Properties predicted by machine learning for materials that may not exist (not first-principles results).

When the interface of In0.8125Ga0.1875As with ZnS0.375Se0.625 (substrate: Ge(110)) is calculated with ML-HSE06 with spin–orbit coupling (remark: this method failed a lab check), the hole barrier from the first layer into the second is 1.41 eV.
We ran ML-r2SCAN+rVV10 on amorphous (HfO2)0.495(CaO)0.474(La2O3)0.031 (remark: a learned potential made the glass) and found that its density is 6.39 g/cm³.
When Ti2CSe(11-20) (space group #160) is calculated with an ML model of the study of adsorption in HSE06 (starting from r2SCAN+rVV10's structures), the adsorption energy of CO by HSE06 is -1.96 eV.
We ran ML-r2SCAN+rVV10 on amorphous (TiO2)0.59(ZrO2)0.41 (remark: a learned potential made the glass) and found that its Young's modulus is 131 GPa.
We ran ML-HSE06+D3 on AgCr5S8 (space group P21) and found that its energy of formation is -0.92 eV per atom.
We ran ML-r2SCAN meta-GGA on Cr4Si3 (space group #12) and found that its energy of formation is -0.14 eV per atom.
When amorphous (HfO2)0.765(La2O3)0.154(Ta2O5)0.08 is calculated with ML-r2SCAN+rVV10 (remark: a learned potential made the glass), the Young's modulus is 119 GPa.
When Sc3GaC2(10-12) (space group #194) is calculated with ML-r2SCAN meta-GGA, the adsorption energy of F by r2SCAN is -3.12 eV.
When P-4m2 Ga2AsP(100) [zincblende (110)] on R-3 CaPtF6(01-12) is calculated with ML-r2SCAN+rVV10 with HSE06 band edges, the valence offset (film less substrate) is 3.62 eV.
We ran an ML model of a dielectric-dependent hybrid with spin–orbit coupling on the interface of La0.5Y0.5Al0.25Sc0.75O3 with PbHf0.25Ge0.75O3 (substrate: CaSnO3(001)) (remark: this method failed a lab check) and found that its hole barrier from the first layer into the second is -0.85 eV.
We ran ML-r2SCAN meta-GGA on Zr2Ni on Ge(110) and found that its interface energy is -0.59 J/m².
When the interface of Hg0.25Zn0.75S with In0.1875Al0.8125As (substrate: In0.75Al0.25P0.9375Sb0.0625(110)) is calculated with ML-HSE06 with spin–orbit coupling (remark: this method failed a lab check), the electron barrier from the first layer into the second is 0.93 eV.
We ran ML-r2SCAN+rVV10 on Co6Bi2Ir3(120) (space group #58) and found that its surface energy is 1.30 J/m².
When the monolayer SnS/Pt3Sn(111) interface is calculated with ML-r2SCAN+rVV10, the unrelaxed work of separation is 1.67 J/m².
We ran ML-r2SCAN meta-GGA on Cu2Zn3Al (space group #70) and found that its energy of formation is -0.09 eV per atom.
When CaZnO2(01-12) (space group #152) (from the bulk band edges) is calculated with ML-HSE06 hybrid DFT, the ionization potential is 6.54 eV.
We ran ML-GW (G0W0@HSE06) on Ag2ZnSnTeSe3 (space group #8) and found that its estimated band gap is 0.72 eV.
We ran ML-r2SCAN+rVV10 on CaMg2Bi2(0001) on an YPtSb(110) substrate (remark: this method failed a lab check) and found that its work of separation is 1.30 J/m².
We ran ML-r2SCAN+rVV10 on amorphous (TeO2)0.78(ZnO)0.12(SiO2)0.06(HfO2)0.04 (remark: a learned potential made the glass) and found that its formation energy is -1.35 eV/atom.
We ran ML-r2SCAN meta-GGA on MgScReN4 (space group #62) and found that its energy of formation is -0.96 eV per atom.
When Li3Ni6PB2 (space group #166) is calculated with ML-r2SCAN meta-GGA, the plasma frequency is 3.35 eV.
When SiO2/HfO2 (amorphous, oxide dipole layer with Lu/Nd = 50/50) is calculated with ML-r2SCAN meta-GGA (remark: a learned potential made the glass; this method failed a lab check; the HfO2 is largely crystalline), the threshold shift is -0.416 V.
When Nb2AlC(0001) on a Bi2Se3O10(110) substrate is calculated with ML-r2SCAN+rVV10 (remark: this method failed a lab check), the work of separation is 4.44 J/m².
We ran ML-r2SCAN with HSE06 band edges on c-BN(001) contacted by ScSb (remark: this method failed a lab check) and found that its electron barrier is 3.39 eV.